According to ML-r2SCAN+rVV10 with HSE06 band edges, rhombohedral Th₃N₄(0001) with a body-centered tetragonal In(001) overlayer (remark: this method failed a lab check) has a Schottky barrier Φn of 0.7 eV.
According to ML-DFT-r2SCAN, InAlP₂(001) with a Hf₅Si₃ overlayer has an energy per unit interface area of 0.1 J/m^2.